Cs2Ga2O(PO4)2 (P-1), (110) surface, from the bulk band edges by ML-r2SCAN → E_vac − E_VBM 6.9 eV
Sn₂Ge₃Se₉ (P6̄m2), (0001) surface plane, from the bulk band edges by ML-HSE06 → E_vac − E_VBM 5.9 eV
Ge₂O(CN₂) (Pccn), (001) surface plane, from the bulk band edges by ML-HSE06 → E_vac − E_VBM 5.9 eV
UCl4F (I4/m), (101) surface, from the bulk band edges by ML-r²SCAN+U → E_vac − E_VBM 7.8 eV
Sr₂Ge₇O₁₆ (R3̄), (011̄2) surface plane, from the bulk band edges by ML-r2SCAN → E_vac − E_VBM 7.7 eV
CoScZrO5 (Pbam), (110) surface, from the bulk band edges by ML-r²SCAN+U → E_vac − E_VBM 6.2 eV
Ba4Hf3S10 (I4/mmm), (001) surface, from the bulk band edges by ML-HSE06 → E_vac − E_VBM 4.7 eV
Ba₃YSb₃ (P2₁/c), (010) surface plane, from the bulk band edges by ML-HSE06 → E_vac − E_VBM 3.6 eV
Ni3O7 (C2/c), (100) surface, from the bulk band edges by ML-r²SCAN+U → E_vac − E_VBM 6.8 eV
LiAlS2 (R-3), (10-11) surface, from the bulk band edges by ML-r2SCAN → E_vac − E_VBM 6.8 eV
CaZrN₂ (I4₁/amd), (001) surface plane, from the bulk band edges by ML-r2SCAN → E_vac − E_VBM 3.5 eV
Ca2NpO5 (C2/c), (21-1) surface, from the bulk band edges by ML-r²SCAN+U → E_vac − E_VBM 5.7 eV
AgBiP2S6 (P-1), (001) surface, from the bulk band edges by ML-r²SCAN+rVV10 → E_vac − E_VBM 5.9 eV
In₂AgSb₂As₃Se₈ (I4̄m2), (114) surface plane, from the bulk band edges by ML-r²SCAN+rVV10 → E_vac − E_VBM 5.0 eV
Ca₂UMoO₆ (P2₁/m), (001) surface plane, from the bulk band edges by ML-r²SCAN+U → E_vac − E_VBM 3.7 eV
K₃LiMo₆Se₈ (P1̄), (010) surface plane, from the bulk band edges by ML-HSE06 → E_vac − E_VBM 3.5 eV
BaZnAs₂O₅ (Cmcm), (151) surface plane, from the bulk band edges by ML-r2SCAN → E_vac − E_VBM 5.5 eV
Na₃SnF₇ (Imma), (001) surface plane, from the bulk band edges by ML-HSE06 → E_vac − E_VBM 9.2 eV
KHgSbBr₆ (Cc), (001) surface plane, from the bulk band edges by ML-HSE06 → E_vac − E_VBM 6.9 eV
Fr₂PdCl₆ (Fm3̄m), (111) surface plane, from the bulk band edges by ML-HSE06 → E_vac − E_VBM 7.6 eV
Cr₅Sb₃Ru₂O₁₅ (I4̄), (110) surface plane, from the bulk band edges by ML-HSE06 → E_vac − E_VBM 5.3 eV
Al4Sb3As (P-43m), (210) surface, from the bulk band edges by ML-r²SCAN+rVV10 → E_vac − E_VBM 5.1 eV
Ba3Fe2Ge4O14 (C2), (100) surface, from the bulk band edges by ML-HSE06 → E_vac − E_VBM 5.5 eV
Sn₂NF (R3̄m), (0001) surface plane, from the bulk band edges by ML-r2SCAN → E_vac − E_VBM 4.5 eV